K3V4AsS2O18 in P21/c by ML-r2SCAN shifted to the HSE06 gap -> birefringence at a wavelength of 589 nm 0.108